YGe on GaP(110)
functional: ML-r²SCAN
interfacial energy σ: -0.4 J/m2

TiIr/ZnTe(110) stack
functional: ML-r²SCAN
interfacial energy σ: 0.9 J/m2

IrGe/CdSe(0001) stack
functional: ML-r²SCAN
interfacial energy σ: 1.0 J/m2

Fe3Pt on diamond(111)
functional: ML-r²SCAN
interfacial energy σ: 4.1 J/m2

V2B3/Si(111) stack, with segregated Sb
functional: ML-r²SCAN
interfacial energy σ: 1.7 J/m2

CrSi/AlGaAs2(001) stack
functional: ML-r²SCAN
interfacial energy σ: 1.9 J/m2

YGa2 on CdS(0001)
functional: ML-r²SCAN
interfacial energy σ: -1.0 J/m2

PdPb2/Ge(001) stack
functional: ML-r²SCAN
interfacial energy σ: 0.6 J/m2